# Machine-learning estimates for possibly hypothetical materials

When a-Hf0.21Ge0.46Se0.33 is calculated with ML-r2SCAN+rVV10 (remark: a learned potential made the glass), the mean bond length ⟨d⟩ is 2.541 Å.